Approximate values: calculated results with some random noise added.

With approximate PBE0, the transition level above valence band (0/-1) for the (V_Be + H_i) complex in wurtzite beryllium monoxide (P6_3mc) is about 1.59 eV.
The table lists the approximate PBE0 transition level above valence band (0/-1) for the (Sc_Hf + Sr_Hf) complex in ordered Hf0.5Zr0.5O2 (Pc, modeled as an ordered alloy) as about 0.93 eV.
For the binding energy (positive if they attract) (between neutral defects) for the (N_O + H_i) complex in indium gallium zinc oxide (P2/m, modeled as an ordered alloy), the approximate HSE06 value is 2.23 eV.
At the approximate r2SCAN level, the vacancy formation energy for migration of the Ga_Nb–V_Nb pair in columbium is about 2.95 eV.
The segregation energy at the deepest site that approximate r2SCAN assigns to Pb in hcp Co at 850 K is -0.89 eV.
When Y2SiO5 (10-1) [C2/c] on ZnF2 (110) [P4_2/mnm] is treated with approximate r²SCAN+rVV10 with HSE06 band edges, the valence offset (film less substrate) is 1.66 eV.
Within the approximate r2SCAN approximation, the unrelaxed work of separation for crystalline Ni3Al on a-HfO2, with 7 interfacial O atoms per nm² (remark: a learned potential made the glass) takes the value 3.74 J/m².
For reference, the approximate r²SCAN+rVV10 with HSE06 band edges valence offset (film less substrate) for BeS (110) [F-43m] on Sc2O3 (110) [Ia-3] is 2.0 eV.
The approximate r2SCAN data give the migration barrier (in all three dimensions) for P migration by the interstitial mechanism in AlAs (F-43m, zinc-blende, charge +1) as about 0.6 eV.
Based on approximate r²SCAN with HSE06 band edges, the electron barrier for Zr/6H-SiC (000-1) (remark: this method failed its lab check) is estimated at 1.1 eV.
This section concerns migration of the Zr_Sn–V_Sn pair in tin(IV) oxide (P4_2/mnm, rutile, q=-4), whose top of the highest hop in which the guest moves in approximate r2SCAN is 3.65 eV.
The transition level above valence band (+3/+1) that approximate r2SCAN assigns to the (S_O + H_i) complex in monoclinic hafnium(IV) oxide (P2_1/c) (remark: a level of S_O–H_i may be missing) is 1.21 eV.
The approximate r2SCAN result for the metastable transition level above valence band (-1/-2) of Mg on Zn's site next to a vacancy of Ga in InGaZnO4 (P2/m, an ordered alloy) is about 0.7 eV.
Applied to F_i at the In0.25Ga0.75As/GaAs(001) heterointerface (1.56 x 10^14 cm^-2), approximate r2SCAN gives the energy relative to the main interface site (as an interstitial, in the interior of GaAs) as about 0.23 eV.
Modelling migration of the Al_Ni–V_Ni pair in nickel with approximate r2SCAN, one finds that the solute-vacancy binding energy (positive if they attract) is about 0.12 eV.
For Ge migration by the vacancy mechanism in Ta (Im-3m, bcc, on Ta's site, paired with a vacancy of Ta), we find the approximate r2SCAN solute-vacancy binding energy (positive if they attract) to be 0.43 eV.
The approximate HSE06 value of the binding energy (positive if they attract) (between neutral defects) for the (Be_C + P_C) complex in cubic diamond (carbon) is about 5.07 eV.
